Surrogate-model predictions

The oxygen self-interstitial paired with an aluminum atom occupying a hafnium lattice site in ferroelectric orthorhombic HfO$_2$ was studied in ML-predicted hybrid DFT (HSE06), where its complex binding energy for (Al$_{Hf}$–O$_{i}$)$^{-}$ from Al$_{Hf}^{-}$ + O$_{i}^{0}$ (positive if bound) equals 0.65 eV.
Within ML-estimated hybrid DFT (HSE06), an indium atom occupying a carbon lattice site paired with a carbon-on-silicon antisite in 4H-SiC (remark: shallow levels aren't counted) is found to have a (2+/+) defect level above the top of the valence band of 0.45 eV.
Cadmium hopping between interstitial positions in θ-Al$_2$O$_3$ (net charge 0) was studied in estimated hybrid DFT (HSE06), where its migration barrier equals 0.57 eV.